Output of a DFT surrogate for real and hypothetical materials:

With ML-r2SCAN+U and HSE06, we obtain for Ba4Mn3O10 (#64) a static dielectric constant of 19.7.
With ML-r2SCAN and r2SCAN+rVV10, we obtain for BiGaSe3 (Ama2) a static dielectric constant of 16.7.
With ML-DFT (r2SCAN), we obtain for Er4Al2Ga8O21 (#15) a static dielectric constant of 12.7.
Calculations on Ba3MgW2O9 (#9) with ML-r2SCAN+U and HSE06 yield a static dielectric constant of 23.2.